Estimates for ideal, clean interfaces

crystal  method  remark  interfacial work of separation [J/m2]
Cu$_{3}$Au (111)/nickel germanide (011) stack  ML-r2SCAN+rVV10  this method has passed no lab check, and failed one on pairs that react  2.31
tantalum arsenide (001) deposited on Bi$_{2}$GeO$_{5}$ (100)  ML-r2SCAN+rVV10  this method failed a lab check: work of separation  3.51
I4/mcm Ta2Si(112) on Fd-3m SrPd2(111)  ML-r2SCAN+rVV10  -  2.68
Gd$_{2}$BiO$_{2}$ (001) deposited on LaNi$_{2}$ (100)  ML-r2SCAN+rVV10  -  2.44
Pt$_{3}$Ge (211) deposited on LaGa$_{2}$ (10$\bar{1}$1)  ML-r2SCAN+rVV10  -  2.97
zirconium nitride (100) deposited on CaPtO$_{3}$ (001)  ML-r2SCAN+rVV10  this method failed a lab check: work of separation  2.62
tungsten monoboride (001) deposited on Zr$_{9}$S$_{2}$ (001)  ML-r2SCAN+rVV10  -  4.07
titanium trialuminide (001) deposited on V$_{3}$Ge (110)  ML-r2SCAN+rVV10  -  4.26
cobalt (0001)/diamond-structured carbon (001) stack  ML-r2SCAN+rVV10  this method failed its lab check  3.61
neodymium monosulfide (100) deposited on YMg (110)  ML-r2SCAN+rVV10  -  1.19
I4/mcm Co2B(110) on P6/mmm YSi2(11-20)  ML-r2SCAN+rVV10  -  4.21
platinum (110) deposited on molybdenum phosphide (10$\bar{1}$1)  ML-r2SCAN+rVV10  -  4.04
cubic cadmium sulfide (100) deposited on NaInSe$_{2}$ (10$\bar{1}$4)  ML-r2SCAN+rVV10  -  0.65
TmTl (100) deposited on nickel(II) sulfide (11$\bar{2}$0)  ML-r2SCAN+rVV10  -  3.7
samarium oxysulfide (01$\bar{1}$1) deposited on platinum(II) sulfide (112)  ML-r2SCAN+rVV10  -  1.04
copper (100) deposited on diplatinum silicide (112)  ML-r2SCAN+rVV10  -  3.18
aluminum arsenide (110) deposited on calcium chromate (101)  ML-r2SCAN+rVV10  -  1
silver (111) deposited on silver aluminum telluride (110)  ML-r2SCAN+rVV10  this method failed a lab check: work of separation  0.93
I4/mcm Hf2Si(211) on Fm-3m RbCl(110)  ML-r2SCAN+rVV10  this method failed a lab check: work of separation  0.6
antimony trisulfide (100) deposited on rhombohedral lanthanum aluminate (10$\bar{1}$4)  ML-r2SCAN+rVV10  -  0.49
gold (001)/niobium nitride (001) stack  ML-r2SCAN+rVV10  this method has passed no lab check, and failed one on pairs that react  1.95
Pmn21 Te2SO7(010) on R-3m LaCuO2(01-12)  ML-r2SCAN+rVV10  -  0.27
Pd$_{7}$Se$_{2}$ (001) deposited on silver chloride (100)  ML-r2SCAN+rVV10  this method failed a lab check: work of separation  1.14
HoHg (111) deposited on lithium sulfide (111)  ML-r2SCAN+rVV10  this method failed a lab check: work of separation  0.92
PdCu$_{3}$ (110) deposited on chrome carbide (001)  ML-r2SCAN+rVV10  -  3.76
Pnma PdSi(011) on P63/mmc YCuO2(10-10)  ML-r2SCAN+rVV10  this method failed a lab check: work of separation  1.62
calcium fluoride (111) deposited on manganese(II) fluoride (100)  ML-r2SCAN+rVV10  -  0.74
I4/mmm Pt2Si(100) on Pm-3m YZn(100)  ML-r2SCAN+rVV10  -  3.74
FeNi$_{3}$ (110) deposited on lanthanum niobate (110)  ML-r2SCAN+rVV10  this method failed a lab check: work of separation  1.24
TiGa$_{3}$ (101) deposited on Zr$_{5}$Te$_{6}$ (10$\bar{1}$0)  ML-r2SCAN+rVV10  -  1.81
tantalum diboride (10$\bar{1}$2) deposited on LaCu$_{2}$ (0001)  ML-r2SCAN+rVV10  -  3.47
TbHg (111) deposited on molybdenum diphosphide (111)  ML-r2SCAN+rVV10  -  2.73